Surrogate-model predictions for possibly hypothetical materials (not simulated directly).

At the ML-r²SCAN+U level, Mn1 O9 Sr3 V2 [#14] shows an elastic constant (C13) of 70 GPa.
At the ML-r2SCAN level, Sc1 Si1 Y1 [#189] shows an elastic constant (C13) of 52 GPa.